Machine-learning estimates for possibly hypothetical materials:

[ML-r²SCAN+D4] HgNb₆Te₈ (P-3, trigonal): incompressibility = 71 GPa